According to ML-r2SCAN+rVV10, a tetragonal NbP(001)/InSe(0001) [P63/mmc] stack (remark: this method failed a lab check) has a work of separation W_sep of 2.0 J m⁻². According to ML-DFT-r2SCAN, a (111) slab of Nd12Mg3Be3Ge2S28 in No. 12 has a γ_surf of 0.7 J m⁻². According to ML-HSE06 + spin-orbit coupling, a ZnCdSe (Zn content 37.5%)/In0.5Al0.1875Ga0.3125As heterostructure grown on InP(001) (remark: this method failed a lab check) has a conduction band lineup (In0.5Al0.1875Ga0.3125As measured from Zn0.375Cd0.625Se) of 0.0 eV. At the ML-r2SCAN+rVV10 level, Cd5Te2Se2S in No. 2 (remark: without LO-TO splitting) shows a highest phonon wavenumber at q = 0 (without LO–TO splitting) of 261 cm-1. According to ML-DFT-r2SCAN, La3Ag2 in No. 127 has an unscreened plasma frequency of 2.6 eV. According to ML-DFT-r2SCAN, NiCu6Au in No. 123 has an E_form of 0.0 eV atom⁻¹. According to ML-DFT-r2SCAN, YZr2Ti2Os5 in No. 2 has an E_form of -0.5 eV atom⁻¹. According to ML-DFT-r2SCAN, amorphous Au57Si20Mg14Y9 oxide (remark: a learned potential made the glass) has a predicted gap with tail states of 2.5 eV. According to ML-DFT-r2SCAN, Sc7Ga3AgIr3Rh5 in No. 47 has a bulk elastic modulus of 155 GPa. According to ML-r2SCAN+rVV10, a cubic La2Hf2O7(110)/cubic HgF2(110) stack (remark: this method failed a lab check) has a work of separation W_sep of 1.3 J m⁻². At the ML-DFT-r2SCAN level, a dilute solid solution of tellurium in Pd (palladium) in No. 225 shows a dissolution energy from the elemental solute of -0.8 eV. According to ML-PBEsol+U, Tl2BaNp3O12 in R-3m has an optical permittivity ε_opt of 5.1. At the ML-r2SCAN+rVV10 level, melt-quenched amorphous Hf0.7Si0.27Zr0.03O2 (remark: a learned potential made the glass) shows an elastic modulus (E) of 121 GPa. At the ML-HSE06 + spin-orbit coupling level, an AlAsP (P content 6.25%)/In0.9375Ga0.0625As0.25P0.75 heterostructure grown on GaAs(001) (remark: this method failed a lab check) shows a conduction band lineup (In0.9375Ga0.0625As0.25P0.75 measured from AlAs0.9375P0.0625) of -0.4 eV. According to ML-r2SCAN+rVV10, the (001) surface of InSbO in Pnma has an IP of 5.0 eV. At the ML-DFT-r2SCAN level, a dilute solid solution of indium in Ir (iridium) in No. 225 shows a dissolution energy from the elemental solute of 0.5 eV. According to ML-r2SCAN with HSE06's shift, melt-quenched amorphous B0.77W0.23O1.845 (remark: a learned potential made the glass; this method failed a lab check) has a predicted optical band gap E_g from the Tauc plot of 4.6 eV. At the ML-DFT-r2SCAN level, a neutral Si vacancy in Yb3Mn3InSi2 in Cm (Si-rich) shows a formation enthalpy of 2.5 eV. At the ML-r2SCAN+rVV10 with HSE06 band edges level, I41/a CaMoO4(101) on Pmn21 Ag3PS4(100) shows a valence band lineup (CaMoO4 measured from Ag3PS4) of -1.9 eV. At the ML-HSE06 + spin-orbit coupling level, an AlGaSb (Al content 68.75%)/CdZnSe (Cd content 43.75%) heterostructure grown on InP(001) (remark: this method failed a lab check) shows a conduction band lineup (Cd0.4375Zn0.5625Se measured from Al0.6875Ga0.3125Sb) of -0.7 eV. At the ML-DFT-r2SCAN level, ZrNi3 on AlP(110) shows an interfacial energy γ of 0.8 J m⁻². At the ML-DFT-HSE06 level, melt-quenched amorphous Ge68Sb6Te26 (remark: a learned potential made the glass) shows a predicted band gap excluding tail states of 1.3 eV. At the ML-r2SCAN+U+rVV10 level, Tl6VBr8 in No. 10 (300 K) shows a κ_lat without phonon-isotope scattering of 0.4 W/(m·K). At the ML-DFT-r2SCAN level, a single Pt ↔ Ga site swap in CrPtGa in No. 15 (charge: 0) shows a swap energy ΔE_swap for two nearby atoms of 1.1 eV.